We used a machine-learned model to estimate what the named method would give for every value below; these are not calculations or measurements. Some random noise has been added.

The estimated r2SCAN+rVV10 number for the relaxed work of separation (impurity left on the energetically preferred surface) of KCl (110) (rock salt type) covered first with 11.8 atoms of C per square nanometre and then with Cr (110) (remark: this method failed a lab check: a work of adhesion's change between two substrates) is about 0.6 J m-2.
In the estimated r²SCAN description of one In atom in place of a host Si atom at the Si (110) face beneath a layer of VPt2 (relaxed from COD 1538092) (remark: an idealized interface), the segregation energy per atom (most stable interface position minus a position inside the semiconductor) is -1.8 eV.
Within estimated r²SCAN, the bulk-to-interface transfer energy (dopant energy at the best interface site minus that in the semiconductor) for one vanadium atom in an interstitial position located at the Si (100)/amorphous La0.8Si0.2O1.6 boundary (remark: an idealized interface; a learned potential made the glass) comes to -0.2 eV.
Evaluating the complex binding energy (neutral pair from neutral constituents, energy released on pairing) for the (W_{i}–Ru_{W}) defect complex in tungstenite (WS2) (P63/mmc, no. 194) with estimated HSE gives 1.65 eV.
According to estimated HSE, the binding energy (separated minus paired, all defects neutral) for Bi substituting for Se adjacent to an added W atom on top of the layer in ML WSe2 equals 0.6 eV.
For the PtIn2/Si (100) interface with Ni at an interstitial site (remark: an idealized interface), the dopant segregation energy expected from estimated r²SCAN is -1.18 eV.
As for germanium (Ge) containing Ta at an interstitial site attached to the Te4V cluster, the interstitial binding energy (relative to the existing neutral cluster and a distant neutral interstitial, positive if bound) with estimated HSE comes out at about 1.1 eV.
If estimated r²SCAN is used for Au (001) on Ni2B (112) (CuAl2 type) with a sheet density of 1.4e15 Zr atoms per cm² trapped beneath the film (remark: not checked against measurements), the resulting relaxed film-substrate work of separation is 4.27 J m-2.
With the estimated r²SCAN functional, the energy of segregation (dopant at the optimal interface site minus dopant in the semiconductor) for the YAu/Si (110) heterointerface hosting C on a host lattice site (remark: an idealized interface) works out to -1.14 eV.
As for In_{Si}–Zn_{i} in zinc-blende Si0.5Ge0.5 (an ordered alloy), the binding energy (positive if they attract) (between neutral defects) with estimated HSE comes out at 1.7 eV.
